Learned estimates of DFT results for known or invented materials

monoclinic Ni12Be6RhO12(010) [P2_1/m, monoclinic] was studied in ML-RPBE, where its DFT-RPBE adsorption energy E_ads of N equals 0.7 eV. Within ML-r2SCAN and PBEsol, tetragonal La2O2Te [I4/mmm, tetragonal] is found to have an ε∞ of 6.7. orthorhombic Bi3MnGe2O11 [Pnnn, orthorhombic] was studied in ML-DFT (r2SCAN), where its estimated band gap equals 0.2 eV. Within ML-r2SCAN+rVV10, a-In19Ge10As6Se65 (at.%) (remark: a learned potential made the glass) is found to have a Young's modulus of 23 GPa. Within ML-r2SCAN+rVV10, cubic CdS (110) on β-YSF (10-10) (remark: this method failed a lab check) is found to have an ideal work of separation (W_sep) of 0.6 J/m². cubic NdSe (100) on hexagonal MoS2 (0001) was studied in ML-r2SCAN+rVV10 (remark: this method failed a lab check), where its ideal work of separation (W_sep) equals 0.8 J/m². Within ML-r2SCAN+U, triclinic HfSbMo2RuO9 [P-1, triclinic] is found to have a me* of 5 m₀. Within ML-r2SCAN+rVV10, Ru (0001) deposited on Ti2N (111) (anti-rutile structure) (remark: this method failed a lab check) is found to have a separation work of 4.1 J/m².